Estimates for ideal, clean interfaces

ML-r²SCAN+rVV10 gives NaCl-type InTe(100)/cubic RbBr(100) (remark: this method failed a lab check: work of separation) a work of separation of 0.23 J/m². ML-r²SCAN+rVV10 gives orthorhombic ScGe(010)/cubic Fe(100) a work of separation of 3.06 J/m². ML-r²SCAN+rVV10 predicts that CrSi2-type NbGe2(10-10)/orthorhombic LaLuO3(100) (remark: this method failed a lab check: work of separation) has a work of separation of 1.6 J/m². ML-r²SCAN+rVV10 gives tetragonal CdZnTe2(112) [zincblende (110)]/cubic RbI(110) a work of separation of 0.21 J/m².